Neural-network predictions for known or invented materials (not simulated directly):

ML-r²SCAN run on intermetallic Fe3GaPd (R-3m), (10-11) facet finished: E_vac − EF = 4.29 eV
ML-r²SCAN run on MgSnP2O7 (P21/c) finished: me* = 2.07 m_e
ML-HSE06 run on magnesium platinum oxide (Mg4PtO6) (R-3c), (11-20) facet, from the bulk band edges finished: ionization potential (IP) = 5.68 eV
ML-r2SCAN+rVV10 with HSE06 band edges run on Ca6Bi2AsP (P21/c), substitutional Ge on the P site (Ge_P) (remark: further charges may be stable) finished: (0/+) donor level above the valence band = 0.15 eV